Approximate values from a learned model for possibly hypothetical materials (not first-principles results)

[ML-r²SCAN, from the Fermi surface] alpha-Nb2C (space group Pnma, orthorhombic): mean plasma frequency = 2.26 eV
[ML-r²SCAN+rVV10, quasi-harmonic to first order] ZnBeS2 (space group P3112, trigonal): mean linear thermal expansion at 300 K by r2SCAN = 7.4 10⁻⁶/K
[ML-HSE06] SrSeO4 (space group P21/c, monoclinic): predicted band gap = 6.03 eV
[ML-r²SCAN] LuSc3O6 (space group P1, triclinic), one scandium and one lutetium atom with their lattice sites swapped, charge: 0: energy to exchange two nearby atoms = -0.17 eV
[ML-r²SCAN] Cu2MnSiSe4 (space group Pmn21, orthorhombic), one copper and one manganese atom with their lattice sites swapped, charge: 0: energy to exchange two nearby atoms = 0.22 eV
[an ML model of a dielectric-dependent hybrid + SOC] β-Al0.5In0.25Ga1.25O3/β-Ga0.75Al1.25O3 heterostructure on β-Al0.75Ga1.25O3(010) (remark: this method failed a lab check): hole barrier from the first layer into the second = 0.21 eV
[ML-r²SCAN] Cd3Ir2O7(1 0 0) slab (space group P2/c, monoclinic): adsorption energy of CH3 by r2SCAN = 0.54 eV
[ML-r²SCAN] NbIn4TcMo5 (space group Im-3m, cubic): formation energy = 0.12 eV per atom
[ML-r²SCAN] Hf2Ga3/CdS(000-1): interface energy = -0.07 J/m²
[ML-r²SCAN with HSE06's shift] non-crystalline Si0.62Al0.21Zr0.17O1.9 (remark: a learned potential made the glass; this method failed a lab check): predicted Tauc gap = 5.84 eV
[ML-r²SCAN, quasi-harmonic to first order] Sb2S3 (space group R-3m): mean linear thermal expansion at 300 K by r2SCAN = 20.3 10⁻⁶/K
[an ML model of a dielectric-dependent hybrid + SOC] NaTaO3/CaSn0.5Zr0.5O3 heterostructure on SrZrO3(001) (remark: this method failed a lab check): electron barrier from the first layer into the second = 1.86 eV
[ML-HSE06 + SOC] In0.5Al0.125Ga0.375As0.125Sb0.875/In0.875Al0.125As0.125Sb0.875 on In0.5Al0.125Ga0.375As0.125Sb0.875(001) (remark: this method failed a lab check): electron barrier from the first layer into the second = 0.00 eV
[ML-r²SCAN+rVV10] P4/mmm CoPt(001) on Fm-3m RbBr(100) (remark: this method failed a lab check): work of separation = 0.49 J/m²
[ML-r²SCAN] crystalline Ca3TiN4 on amorphous HfO2 (remark: a learned potential made the glass): unrelaxed work of separation = 2.99 J/m²
[ML-r²SCAN+rVV10] double-layer Nb3Cl8 (remark: this method failed a lab check): work of separation = 0.232 J/m²
[ML-r²SCAN+rVV10] SnO monolayer/Mo(110): unrelaxed work of separation = 1.73 J/m²
[ML-HSE06] BaLaRh2Sb2 (space group P-3m1, trigonal): predicted band gap = 0.00 eV
[ML-HSE06] C9H13ClO4 (space group P21, monoclinic): predicted band gap = 5.64 eV
[ML-DD-RSH-CAM] Cd4OS3 (space group Pmn21, orthorhombic), interstitial hydrogen atom (remark: further charges may be stable): transition level above valence band (+1/0) = 2.31 eV
[ML-r²SCAN] PdIn/CdSe(000-1): interface energy = 0.66 J/m²
[ML-r²SCAN+rVV10 with HSE06 band edges] cubic Bi2Sn2O7(110)/cubic Lu2O3(110) interface: valence offset (film less substrate) = 0.13 eV
[ML-r²SCAN] Al8Ge4Se3S15 (space group P-1, triclinic): electron effective mass = 0.74 electron masses
[ML-r²SCAN] Zr2Pd (space group I4/mcm, tetragonal), one palladium and one zirconium atom with their lattice sites swapped, charge: 0: energy to exchange two nearby atoms = 1.41 eV
[ML-r²SCANh] ZnW3O7 (space group R3, rhombohedral): predicted band gap = 1.81 eV
[ML-r²SCAN with HSE06 band edges] MoN/InGaAs2(110) (remark: this method failed a lab check): electron barrier = -0.11 eV
[ML-HSE06] double perovskite Ca3TeO6, chlorine dopant on an oxygen site (remark: further charges may be stable): transition level above valence band (+1/0) = 4.03 eV
[ML-HSE06 + SOC] In0.125Ga0.875As0.5625P0.4375/Al0.0625Ga0.9375P0.6875Sb0.3125 on InP(001) (remark: this method failed a lab check): hole barrier from the first layer into the second = -0.19 eV
[ML-r²SCAN] MgMnSe2 (space group P4/mmm): mean linear thermal expansion at 300 K = 16.5 ppm/K
[ML-r²SCAN+rVV10] Rb4HgAs2 (space group R-3m, rhombohedral): electron effective mass = 0.28 electron masses
[ML-HSE06] Be2B2O5 (space group Pbcn): predicted band gap = 8.87 eV
[ML-r²SCAN] Na4Pa3NbO12 (space group R3, rhombohedral): mean linear thermal expansion at 300 K = 11.2 ppm/K